Properties predicted by machine learning for real and hypothetical materials (not calculations)

- In7GaAs8 [F-43m], neutral Ga vacancy, Ga-rich: ML-r2SCAN+rVV10 defect formation energy 3.6 eV
- ReHfSi [#189]: ML-r2SCAN intrinsic resistivity at 300 K 46 μΩ·cm